Approximate values from a learned model for real and hypothetical materials

[ML-r2SCAN meta-GGA] rhombohedral Th7Al3Hg14C8 (No. 166): plasma frequency = 3.00 eV
[ML-r2SCAN meta-GGA] Fe2CoGe2 (C2/m): plasma frequency = 3.58 eV
[ML-r2SCAN meta-GGA] tetragonal Ca2FeRu3Ge4 (No. 115): plasma frequency = 2.52 eV
[ML-r2SCAN meta-GGA] triclinic V3W5Cu2 (No. 2): plasma frequency = 3.39 eV
[ML-r²SCAN+rVV10] cubic Sc6Sn2TmTe3 (No. 221): plasma frequency = 3.57 eV
[ML-r²SCAN+rVV10] monoclinic Zr2IrS6 (No. 12): plasma frequency = 1.79 eV
[ML-r²SCAN+rVV10] hexagonal Y3RuSb4 (No. 194): plasma frequency = 2.72 eV
[ML-r2SCAN meta-GGA] Zr2Ni3Al5 (Cmc21): plasma frequency = 3.06 eV